Estimated by a model fitted to DFT

monoclinic HfO2 (space group P21/c), Ba_{Hf}–Na_{Hf} complex by surrogate HSE06 → association energy (> 0 is attractive) for neutral defects 1.99 eV
HfZrO4 (space group Pc), Al_{Hf}–W_{Hf} complex, long-range-ordered alloy by surrogate HSE06 → association energy (> 0 is attractive) for EF at midgap 0.68 eV